Approximate values: calculated results with some random noise added.

For the a-ZrO2–crystalline Ti3MoN4 interface (remark: a learned potential made the glass), approximate DFT-r2SCAN gives the ideal work of separation with unrelaxed surfaces as about 2.4 J/m^2.
Turning to crystalline MoWC2 on amorphous HfO2 (remark: a learned potential made the glass), the approximate DFT-r2SCAN ideal work of separation with unrelaxed surfaces amounts to 1.39 J/m^2.
Turning to the a-ZrO2–Pt3Nb interface (remark: a learned potential made the glass), the approximate DFT-r2SCAN ideal work of separation with unrelaxed surfaces amounts to 2.0 J/m^2.
Approximate DFT-r2SCAN predicts the ideal work of separation with unrelaxed surfaces for the a-HfSiO4–largely disordered La3Mo interface, with 2 O/nm² at the interface (remark: a learned potential made the glass) to be about 3.3 J/m^2.
Approximate r2SCAN+rVV10 | monolayer InSe on PdBi2 | work of separation without relaxation | about 0.13 J/m^2
If approximate DFT-r2SCAN is used for the a-ZrO2–NbZr interface (remark: a learned potential made the glass), the resulting ideal work of separation with unrelaxed surfaces is 4.11 J/m^2.
Question: For monolayer PdSe2 supported on Ga(010) (remark: the sheet didn't stay whole), what is the work of separation without relaxation in approximate r2SCAN+rVV10? Answer: about 2.39 J/m^2.
Note that the approximate DFT-r2SCAN ideal work of separation with unrelaxed surfaces for the a-SiO2–BeMn interface (remark: a learned potential made the glass) is 1.3 J/m^2.
